Estimated by a model fitted to DFT

Formula, Functional, Remark, Interface separation energy [J m-2]
cubic TaIr₃(110) covered by B2 HoMg(100), ML-estimated r2SCAN+rVV10, -, 4.69
hexagonal LiO(112̄0) covered by antifluorite Ir₂P(110), ML-estimated r2SCAN+rVV10, this method failed a lab check: work of separation, 2.62
I41md TaP(001) on Pm-3m TmIn3(100), ML-estimated r2SCAN+rVV10, -, 4.07
tetragonal Ba₂CaWO₆(001) covered by rock-salt TbTe(100), ML-estimated r2SCAN+rVV10, this method failed a lab check: work of separation, 1.24
tetragonal PdS(100) covered by stannite Cu₂CdSnTe₄(101), ML-estimated r2SCAN+rVV10, -, 1.09
cubic Na₂Se(110) covered by cubic LaRu₂(110), ML-estimated r2SCAN+rVV10, this method failed a lab check: work of separation, 1.14
4H-CdBr₂(0001) covered by fcc Ac(111), ML-estimated r2SCAN+rVV10, this method failed a lab check: work of separation, 0.74
cubic Cu₃Au(110) covered by fcc Rh(110), ML-estimated r2SCAN+rVV10, -, 4.87